Machine-learning estimates for possibly hypothetical materials (not calculations)

[ML-r2SCAN] rhombohedral MnCr3Ge(11-20) surface (#166): workfunction = 4.4 eV
[ML-r2SCAN] Nb3Sn on GaAs(001): interface energy E_int = 0.5 J m⁻²
[ML-r2SCAN+rVV10] P63/mmc C(0001)/Fd-3m ZnAl2O4(111) junction (remark: this method failed a lab check): work of separation (WoS) = 0.7 J m⁻²
[ML-r2SCAN+rVV10 with HSE06 band edges] trigonal Ca3CdO4 (#164), Li_i (remark: further charges may be stable): donor level (+1/0) above Ev = 3.9 eV
[ML-RPBE] tetragonal MgCd2As2(101) surface (#142): H adsorption energy (RPBE) = 0.5 eV
[ML-r2SCAN] largely disordered BeW on amorphous Al2O3 (remark: a learned potential made the glass; this method failed a lab check): WF_eff = 4.1 eV
[ML-r2SCAN+rVV10] P-6m2 MoP(0001)/Pbcn Mo2C(010) junction (remark: this method failed a lab check): work of separation (WoS) = 5.4 J m⁻²
[ML-r2SCAN] NaRb(ClO4)F (C2/c), (111) surface, from the bulk band edges: E_vac − E_VBM = 6.8 eV
[an ML model of a dielectric-dependent hybrid + SOC] β-Al1.25In0.5Ga0.25O3/β-Al1.5In0.25Ga0.25O3 heterojunction, (−201) orientation, at the in-plane lattice constant of β-Al0.25Ga1.75O3 (remark: this method failed a lab check): conduction band step from β-Al1.25In0.5Ga0.25O3 to β-Al1.5In0.25Ga0.25O3 = 0.4 eV
[ML-r2SCAN+rVV10] P42/mnm FeF2(001)/Ia-3 Lu2O3(100) junction (remark: this method failed a lab check): work of separation (WoS) = 1.8 J m⁻²
[ML-r2SCAN+rVV10] I4/mcm W2B(001) on I4/mmm Ba2ZrO4(001) (remark: this method failed a lab check): work of separation (WoS) = 1.3 J m⁻²
[ML-r2SCAN+rVV10 with HSE06 band edges] P21/c ZrO2(110) covered by Cmcm Nb2B3(010) (remark: this method failed a lab check): n-type Schottky barrier = 1.2 eV
[ML-r2SCAN+rVV10] C2/c PrNbO4(110) on I4/mmm NbPd3(001) (remark: this method failed a lab check): work of separation (WoS) = 1.9 J m⁻²
[ML-HSE06] monoclinic Rb3La(AsO4)2(10-1) surface (#4), from the bulk band edges: E_vac − E_VBM = 6.6 eV
[ML-r2SCAN] monoclinic Ba3N2(20-1) surface (#12): E_vac − E_VBM = 1.9 eV
[ML-r2SCAN with HSE06 band edges] TaIr3 on top of AlGaSb2(110) (remark: this method failed a lab check): n-type Schottky barrier = 0.5 eV
[ML-r2SCAN+rVV10] tetragonal MgCdBi4 (#98): estimated energy band gap = 0.0 eV
[ML-HSE06] CaTi11O20 (P63/m): estimated energy band gap = 1.0 eV
[ML-r2SCAN+rVV10] Al(001) on Ti-ended PbTiO3(100) (tetragonal perovskite structure) (remark: this method failed a lab check): interfacial cleavage energy = 1.3 J m⁻²
[ML-r2SCAN+rVV10] monoclinic Sr2ZnBiSb (#11): unscreened plasma frequency = 0.4 eV
[ML-r2SCAN] Ta2AlC on top of Si(111), with C segregation: interface energy E_int = 0.6 J m⁻²
[ML-r2SCAN] CaPdF6 (P-31c), (0001) surface: surface energy σ = 0.4 J m⁻²
[ML-HSE06 + SOC] InP0.9375As0.0625/In0.125Al0.0625Ga0.8125Sb heterojunction, (001) orientation, at the in-plane lattice constant of InAs (remark: this method failed a lab check): conduction band step from InAs0.0625P0.9375 to In0.125Al0.0625Ga0.8125Sb = 0.5 eV
[ML-r2SCAN+rVV10] triclinic Tl3B6As2Se7S6 (#1): bulk modulus B0 = 24 GPa
[ML-r2SCAN] TlTaMoO6 (Ima2): effective mass of electrons = 3 m_e
[ML-r2SCAN] largely disordered SrZr/amorphous ZrO2, with 2 interfacial O atoms per nm² (remark: a learned potential made the glass; this method failed a lab check): WF_eff = 3.5 eV
[ML-r2SCAN+rVV10] BeVIn2Te5 (P-3m1): effective mass of electrons = 0.6 m_e
[ML-r2SCAN and HSE06] tetragonal Sr2CuSO6 (#87): high-frequency dielectric constant = 3.7
[ML-r2SCAN] cubic Zn4TeS3 (#215): effective mass of electrons = 0.19 m_e
[ML-r2SCAN+rVV10] rhombohedral NbSnBiSeO8 (#160): shear modulus = 40 GPa
[ML-r2SCAN+D4] trigonal Pu3Hf2Zn5Te5 (#164): estimated energy band gap = 0.0 eV
[ML-HSE06 + SOC] In0.375Al0.625As0.3125Sb0.6875/MgTe0.1875Se0.8125 heterojunction, (001) orientation, at the in-plane lattice constant of GaP (remark: this method failed a lab check): valence band step from MgSe0.8125Te0.1875 to In0.375Al0.625As0.3125Sb0.6875 = 1.9 eV